Estimated by a model fitted to DFT

Within ML-predicted r2SCAN+rVV10, hexagonal HfB$_2$(11$\bar{2}$0)/orthorhombic HfSi$_2$(010) is found to have a work of separation of 4.33 J/m².

Within ML-predicted r2SCAN+rVV10, monoclinic Ni$_3$Sn$_4$(001)/hexagonal Mg(10$\bar{1}$0) is found to have a work of separation of 1.65 J/m².

cubic Pb(111)/cubic Nb$_3$Pt(111) was studied in ML-predicted r2SCAN+rVV10, where its work of separation equals 2.59 J/m².

hexagonal Hf(10$\bar{1}$1)/tetragonal ZnGeAs$_2$(100) was studied in ML-predicted r2SCAN+rVV10 (remark: this method failed a lab check: work of separation), where its work of separation equals 3.03 J/m².

CuAu(101) on an orthorhombic perovskite-structured CaTiO$_3$(001) substrate was studied in ML-predicted r2SCAN+rVV10 (remark: this method failed a lab check: a work of adhesion's change between two substrates), where its work of separation equals 0.76 J/m².

tetragonal Sr$_2$TiO$_4$(001)/tetragonal ZnAl$_2$Se$_4$(100) was studied in ML-predicted r2SCAN+rVV10, where its work of separation equals 0.3 J/m².

Within ML-predicted r2SCAN+rVV10, tetragonal YPO$_4$(110)/orthorhombic AlGaN$_2$(010) [wurtzite (10-10)] is found to have a work of separation of 1.01 J/m².

Within ML-predicted r2SCAN+rVV10, cubic Pt(111)/rhombohedral CuRhO$_2$(10$\bar{1}$4) (remark: this method failed a lab check: work of separation) is found to have a work of separation of 2.15 J/m².

P4132 Ta3Al2C(100) on Fm-3m YSb(100) was studied in ML-predicted r2SCAN+rVV10, where its work of separation equals 2.13 J/m².

tetragonal Fe$_2$B(101)/cubic BaSnO$_3$(100) was studied in ML-predicted r2SCAN+rVV10 (remark: this method failed a lab check: work of separation), where its work of separation equals 1.8 J/m².

Within ML-predicted r2SCAN+rVV10, tetragonal FePt(001)/orthorhombic Cr$_3$C(011) is found to have a work of separation of 5.21 J/m².

cubic Co$_2$MnAl(100)/tetragonal BiOF(001) was studied in ML-predicted r2SCAN+rVV10 (remark: this method failed a lab check: work of separation), where its work of separation equals 1.36 J/m².